Within ML-r2SCAN+rVV10, BaF2(111) on top of Bi4Te3(10-11) (remark: this method failed a lab check) is found to have a work of separation of 0.3 J/m².